{"formula": "Zr39P31Y30 glass", "xc": "ML-r²SCAN", "remark": "a learned potential made the glass", "dens. [g cm⁻³]": 5.29}
{"formula": "H2 Na4 P4 Rh1", "sg": "P4/mnc", "xc": "ML-r²SCAN", "estimated bandgap [eV]": 0.00}